Machine-learning estimates, not calculations

1. interface between Ba(110) and Co-ended CoSi(111) (FeSi type): surrogate r2SCAN+rVV10 (remark: this method has passed no lab check, and failed one on pairs that react) ideal work of separation 2.2 J m-2
2. interface between Ag(111) and GaN(10−10) (wurtzite type): surrogate r2SCAN+rVV10 (remark: this method failed its lab check) ideal work of separation 1.4 J m-2
3. Fm-3m ThGe(100)/P6<sub>3</sub>/mmc Os(10-10): surrogate r2SCAN+rVV10 ideal work of separation 4.34 J m-2
4. P213 FeSi(110) on P-4m2 CdZnTe2(112) [zincblende (110)]: surrogate r2SCAN+rVV10 ideal work of separation 1.37 J m-2
5. Pm-3m FeNi<sub>3</sub>(100)/Fd-3m C(110): surrogate r2SCAN+rVV10 (remark: this method failed a lab check: work of separation) ideal work of separation 4.69 J m-2
6. I4/mcm Mo5Si3(101) on Pnma Ni2Si(001): surrogate r2SCAN+rVV10 ideal work of separation 4.29 J m-2
7. Pm-3m YbPd(110) on Fm-3m Ni(110): surrogate r2SCAN+rVV10 ideal work of separation 3.27 J m-2
8. Pmmn Cu3Al(100) on Cmc21 Si2N2O(010): surrogate r2SCAN+rVV10 (remark: this method failed a lab check: work of separation) ideal work of separation 1.98 J m-2
9. P6<sub>3</sub>/mmc Ti(10-10)/P-31m BaSb<sub>2</sub>O<sub>6</sub>(11-20): surrogate r2SCAN+rVV10 (remark: this method failed a lab check: work of separation) ideal work of separation 5.03 J m-2
10. TiAl(101) on SrVO3(110) (cubic perovskite structure): surrogate r2SCAN+rVV10 (remark: this method has passed no lab check, and failed one on pairs that react) ideal work of separation 2.34 J m-2
11. P4/mmm TiAlN<sub>2</sub>(001) [rock salt (100)]/F-43m AlAs(100): surrogate r2SCAN+rVV10 (remark: this method failed a lab check: work of separation) ideal work of separation 1.94 J m-2
12. interface between Ir(001) and C-ended Ti<sub>3</sub>AlC(111) (antiperovskite type): surrogate r2SCAN+rVV10 (remark: this method has passed no lab check, and failed one on pairs that react) ideal work of separation 5.69 J m-2
13. Pm-3m Ba<sub>3</sub>SnO(111)/P6<sub>3</sub>/mmc Ti(0001): surrogate r2SCAN+rVV10 ideal work of separation 2.34 J m-2
14. Pm-3n Nb<sub>3</sub>Ge(100)/Pm-3m VIr<sub>3</sub>(110): surrogate r2SCAN+rVV10 ideal work of separation 5.87 J m-2
15. P6/mmm TaB<sub>2</sub>(10-11)/Fm-3m RaF<sub>2</sub>(111): surrogate r2SCAN+rVV10 (remark: this method failed a lab check: work of separation) ideal work of separation 1.08 J m-2
16. P42/mnm TaO2(100) on Fm-3m Rh2P(111): surrogate r2SCAN+rVV10 ideal work of separation 1.27 J m-2
17. Im-3m Nb(110)/P-43n Ag<sub>3</sub>PO<sub>4</sub>(100): surrogate r2SCAN+rVV10 (remark: this method failed a lab check: work of separation) ideal work of separation 3.5 J m-2
18. P6<sub>3</sub>/mmc NbSe<sub>2</sub>(0001)/R3m CsGeI<sub>3</sub>(11-20): surrogate r2SCAN+rVV10 (remark: this method failed a lab check: work of separation) ideal work of separation 0.18 J m-2
19. Fm-3m Li<sub>3</sub>Sb(111)/R-3m NaLuS<sub>2</sub>(0001): surrogate r2SCAN+rVV10 ideal work of separation 0.77 J m-2
20. P2<sub>1</sub>/m TaSe<sub>3</sub>(001)/P6<sub>2</sub>22 TaGe<sub>2</sub>(10-10): surrogate r2SCAN+rVV10 ideal work of separation 1.53 J m-2
21. Fm-3m Al(100) on Pm-3m HfIr3(111): surrogate r2SCAN+rVV10 ideal work of separation 4.68 J m-2
22. P63/mmc C(0001) on Pbcn V2C(111): surrogate r2SCAN+rVV10 ideal work of separation 1.46 J m-2
23. Cmcm ScSi(010)/P4/nmm SmSF(001): surrogate r2SCAN+rVV10 (remark: this method failed a lab check: work of separation) ideal work of separation 1.38 J m-2
24. Fm-3m NaBr(100) on P4mm BaTiO3(100): surrogate r2SCAN+rVV10 ideal work of separation 1.06 J m-2
25. I-43d Cu<sub>15</sub>Si<sub>4</sub>(110)/P6<sub>3</sub>/mmc Ru(0001): surrogate r2SCAN+rVV10 ideal work of separation 4 J m-2
26. C2/m HgCdO<sub>2</sub>(11-1)/Pnnm CaBr<sub>2</sub>(100): surrogate r2SCAN+rVV10 ideal work of separation 0.53 J m-2
27. F-43m AlAs(110)/I4/mmm Bi<sub>2</sub>O<sub>2</sub>Te(103): surrogate r2SCAN+rVV10 ideal work of separation 1.11 J m-2
28. Pm-3m CoAl(110) on Pnma La2TiO5(100): surrogate r2SCAN+rVV10 (remark: this method failed a lab check: work of separation) ideal work of separation 1.52 J m-2
29. P6/mmm CoSn(10-10)/P6<sub>3</sub>/mmc InSe(0001): surrogate r2SCAN+rVV10 (remark: this method failed a lab check: work of separation) ideal work of separation 0.82 J m-2
30. P63/mmc K3Bi(0001) on Fm-3m CoO(100): surrogate r2SCAN+rVV10 ideal work of separation 0.49 J m-2
31. Fm-3m Ir<sub>2</sub>P(110)/Pm-3m NiAl(110): surrogate r2SCAN+rVV10 ideal work of separation 4.12 J m-2
32. interface between Zn(0001) and HfSi<sub>2</sub>(101) (C49 type): surrogate r2SCAN+rVV10 (remark: this method has passed no lab check, and failed one on pairs that react) ideal work of separation 1.78 J m-2